To the reader: each result here is what a machine-learned model estimates the named functional would give, not a calculation or measurement. Some random noise has been added.

When Cl substituting for N adjacent to Si occupying one N site in wurtzite AlN is treated with ML-HSE06, the neutral complex binding energy is about 3.7 eV.
ML-HSE06 predicts the pair stabilization energy (energy saved by combining two neutral defects into a neutral complex) for a single Ti vacancy next to the P-on-Ti substitution in tetragonal SrTiO3 to be about 3.9 eV.
Density functional theory with ML-HSE06 puts the pair stabilization energy (energy saved by combining two neutral defects into a neutral complex) for interstitial F in the first coordination shell of one S atom in an interstitial position in bixbyite Sc2O3 at 1.2 eV.
Our ML-HSE06 estimate of the pair binding strength (energy by which the neutral pair lies below its separate neutral constituents) for C substituting for Ca and Ru on the Ca sublattice on neighbouring sites in fluorite CaF2 is about 1.12 eV.
In this work, the defect binding energy (pair and separate parts all uncharged, positive means bound) for a single Te atom replacing As immediately neighbouring Zn on the B sublattice in BAs at the ML-HSE06 level is 2.1 eV.
The ML-HSE06 pair stabilization energy (energy saved by combining two neutral defects into a neutral complex) for S at a site normally held by O paired with Sb substituting for O at nearest-neighbour distance in wurtzite BeO is 0.3 eV.
Based on ML-HSE06, the neutral-pair binding energy (positive when the pair is more stable than its separate neutral parts) for a complex of an extra Nb atom between lattice sites and Pd at an interstitial site at nearest-neighbour separation in HfO2 (Pca21) is estimated at 1.5 eV.
The ML-HSE06 value of the pair binding strength (energy by which the neutral pair lies below its separate neutral constituents) for a pair of adjacent defects in crystalline InGaZnO4, with Ga and Zn ordered in rows comprising Cr on the Ga sublattice and one Al atom in an interstitial position is -0.2 eV.
The ML-HSE06 functional places the binding energy (drop in energy from two distant neutral defects to one neutral pair) for a defect pair in θ-Al2O3 with Ta at a site normally held by Al next to the Cl interstitial at 6.15 eV.
